Surrogate-model predictions

a Nb(111)/AlP(100) stack was studied in surrogate r2SCAN+rVV10 (remark: this method failed a lab check: work of separation), where its work per unit area to separate the interface into two free surfaces equals 3.87 J/m^2. a tetragonal MoO2(100)/AlPO4(10-10) stack was studied in surrogate r2SCAN+rVV10 (remark: this method failed a lab check: work of separation), where its work per unit area to separate the interface into two free surfaces equals 1.25 J/m^2.